Surrogate-model predictions

MAX-phase Zr2InN(10-10)/cubic Mo3Ge(100); estimated r2SCAN+rVV10; work of separation (WoS): 2.55 J/m²
P42/n Zr3Ge(100) on Pm-3n Mo3Si(100); estimated r2SCAN+rVV10; work of separation (WoS): 4.07 J/m²
A15 Cr3Si(110)/orthorhombic HfSi(110); estimated r2SCAN+rVV10; work of separation (WoS): 4.25 J/m²
P6222 NbGe2(0001) on R-3m Bi2GeTe4(0001); estimated r2SCAN+rVV10 (remark: this method failed a lab check: work of separation); work of separation (WoS): 0.96 J/m²
cubic Pd3Sn(111)/rhombohedral Bi3Se4(0001); estimated r2SCAN+rVV10; work of separation (WoS): 1.07 J/m²
orthorhombic LaScO3(111)/monoclinic ZnV2O6(201); estimated r2SCAN+rVV10; work of separation (WoS): 1.86 J/m²
ζ-Fe2N-type W2C(101)/trigonal InSiTe3(0001); estimated r2SCAN+rVV10 (remark: this method failed a lab check: work of separation); work of separation (WoS): 1.98 J/m²
cuprite Cu2O(111)/trigonal ZrSe2(0001); estimated r2SCAN+rVV10; work of separation (WoS): 0.61 J/m²
rutile-type CoF2(100)/cubic MgSe2(100); estimated r2SCAN+rVV10; work of separation (WoS): 0.95 J/m²
cubic PtSn2(110)/tetragonal WB(112); estimated r2SCAN+rVV10; work of separation (WoS): 1.98 J/m²
rhombohedral Ni3C(01-12)/cubic HfB12(111); estimated r2SCAN+rVV10; work of separation (WoS): 5.11 J/m²
Ta(110) deposited on calcium hexaboride-type YB6(111); estimated r2SCAN+rVV10 (remark: this method has passed no lab check, and failed one on pairs that react); interfacial cleavage energy: 4.38 J/m²
inverse perovskite Ti3AlN(100)/cubic Cs2SnCl6(110); estimated r2SCAN+rVV10 (remark: this method failed a lab check: work of separation); work of separation (WoS): 1.41 J/m²
Fd-3m NdPt2(111) on P63/mmc Ti3SiC2(0001); estimated r2SCAN+rVV10; work of separation (WoS): 4.2 J/m²
trigonal IrGe4(10-10)/tetragonal NbAs(101); estimated r2SCAN+rVV10; work of separation (WoS): 2.32 J/m²
ζ-Fe2N-type W2C(010)/hexagonal TaB2(0001); estimated r2SCAN+rVV10; work of separation (WoS): 5.57 J/m²